Surrogate-model predictions for real and hypothetical materials:

Compound; Functional; Remark; Electron barrier [eV]
hexagonal Ta₂GaC(0001) deposited on rhombohedral MgB₉N(0001); ML-r2SCAN+rVV10 with HSE06 band edges; this method failed a lab check; 0.82
monoclinic Pd₇Se₂(001) deposited on rhombohedral chromium germanium telluride (0001); ML-r2SCAN+rVV10 with HSE06 band edges; this method failed a lab check; 0.34
hexagonal ruthenium(10-10) deposited on tetragonal barium titanate (100); ML-r2SCAN+rVV10 with HSE06 band edges; this method failed a lab check; 0.40
P42/n Hf3Ge(100) on Fm-3m PbS(111); ML-r2SCAN+rVV10 with HSE06 band edges; this method failed a lab check; -0.25
δ-NbN(100) deposited on cubic ceria(111); ML-r2SCAN+rVV10 with HSE06 band edges; this method failed a lab check; 0.76
δ-NbN(100) deposited on rhombohedral KSmS₂(10-14); ML-r2SCAN+rVV10 with HSE06 band edges; "this method failed a lab check; 4f levels left out"; 0.51
monoclinic molybdenum dioxide (010) deposited on Ba₂GeSe₄(010) [Ama2], coincidence cell 2; ML-r2SCAN+rVV10 with HSE06 band edges; this method failed a lab check; 2.09
tantalum nitride (11-20) [P-62m] deposited on monoclinic LSO(11-1); ML-r2SCAN+rVV10 with HSE06 band edges; this method failed a lab check; 3.52
rock-salt holmium arsenide (100) deposited on orthorhombic indium phosphate (112), coincidence cell 2; ML-r2SCAN+rVV10 with HSE06 band edges; "this method failed a lab check; 4f levels left out"; 1.07
cubic ruthenium aluminide (110) deposited on cubic calcium oxide (100), coincidence cell 2; ML-r2SCAN+rVV10 with HSE06 band edges; this method failed a lab check; 2.41
bcc tantalum(110) deposited on silicon carbide (111)B [F-43m], coincidence cell 2; ML-r2SCAN+rVV10 with HSE06 band edges; this method failed a lab check; 0.22
fcc aluminum(100) deposited on rhombohedral barium hexafluorosilicate (10-10); ML-r2SCAN+rVV10 with HSE06 band edges; this method failed a lab check; 3.58
cubic iridium(111) deposited on trigonal CaMg₂As₂(0001); ML-r2SCAN+rVV10 with HSE06 band edges; this method failed a lab check; 0.73
tetragonal Mn₂Au(001) deposited on cubic carbon(110), coincidence cell 3; ML-r2SCAN+rVV10 with HSE06 band edges; this method failed a lab check; 4.29
hexagonal tungsten carbide (10-10) deposited on chalcopyrite magnesium germanium arsenide (001); ML-r2SCAN+rVV10 with HSE06 band edges; this method failed a lab check; 0.95
cubic Laves phase PrPt₂(100) deposited on silica(001) [P4₁2₁2]; ML-r2SCAN+rVV10 with HSE06 band edges; "this method failed a lab check; 4f levels left out"; 2.55
Fm-3m Al(100) on P-43m Cu3TaS4(110); ML-r2SCAN+rVV10 with HSE06 band edges; this method failed a lab check; 1.17
P63/mcm Ti5Si3(10-10) on P-4m2 InGaSb2(100) [zincblende (110)]; ML-r2SCAN+rVV10 with HSE06 band edges; this method failed a lab check; -0.01
β′-TaRu(101) deposited on rhombohedral TiNb₃O₆(10-11); ML-r2SCAN+rVV10 with HSE06 band edges; this method failed a lab check; 0.51
hexagonal chromium aluminum carbide (0001) deposited on hexagonal manganese telluride (10-10), coincidence cell 3; ML-r2SCAN+rVV10 with HSE06 band edges; this method failed a lab check; 0.89
bcc chromium(110) deposited on cubic calcium oxide (100); ML-r2SCAN+rVV10 with HSE06 band edges; this method failed a lab check; 1.86
tetragonal tin(101) deposited on cubic cesium hexachloroplatinate (100); ML-r2SCAN+rVV10 with HSE06 band edges; this method failed a lab check; 0.89
Pm-3m NbRh3(100) on I-42d AgGaTe2(110); ML-r2SCAN+rVV10 with HSE06 band edges; this method failed a lab check; 0.36
tetragonal iron platinum (001) deposited on ilmenite-type calcium stannate (10-14); ML-r2SCAN+rVV10 with HSE06 band edges; this method failed a lab check; 0.73